Output of a DFT surrogate for known or invented materials:

KFeGe$_3$O$_8$ (No. 2)
functional: ML-r2SCAN+U
bulk modulus K: 49.5 GPa

Mg16In6Ni3Au6 (P213)
functional: ML-DFT (PBEsol)
bulk modulus K: 71 GPa

ZnNiF$_4$ (No. 8)
functional: ML-r2SCAN+U
bulk modulus K: 101 GPa

LaCo$_3$O$_6$ (No. 15)
functional: ML-r2SCAN meta-GGA
bulk modulus K: 160 GPa

La$_2$TiCo$_2$GeBi$_2$S$_{10}$ (No. 26)
functional: ML-r2SCAN+rVV10
bulk modulus K: 63 GPa

TaCoZn$_2$ (No. 62)
functional: ML-DFT (PBEsol)
bulk modulus K: 172 GPa

NdU$_3$In$_5$Pd$_{15}$Rh$_4$ (No. 21)
functional: ML-DFT (PBEsol)
bulk modulus K: 167 GPa

NaLa$_2$Pd$_3$ (No. 63)
functional: ML-r2SCAN+rVV10
bulk modulus K: 57 GPa

Sc$_2$Ta$_6$Ga$_2$O$_{17}$ (No. 156)
functional: ML-r2SCAN meta-GGA
bulk modulus K: 118 GPa

Mg5AlSn (C2/m)
functional: ML-r2SCAN meta-GGA
bulk modulus K: 45.7 GPa

TiRu$_2$Se$_5$ (No. 139)
functional: ML-r2SCAN meta-GGA
bulk modulus K: 79 GPa

AlGa$_2$Cu$_3$Te$_6$ (No. 1)
functional: ML-r2SCAN+rVV10
bulk modulus K: 57 GPa

Hf$_3$FeAg$_2$ (No. 123)
functional: ML-r2SCAN meta-GGA
bulk modulus K: 128 GPa

Ra5Bi6Se9O9 (Amm2)
functional: ML-r2SCAN meta-GGA
bulk modulus K: 47.2 GPa

europium oxybromide (No. 129)
functional: ML-r2SCAN meta-GGA
bulk modulus K: 35.2 GPa

BaCeSe$_4$ (No. 12)
functional: ML-r2SCAN+rVV10
bulk modulus K: 42.9 GPa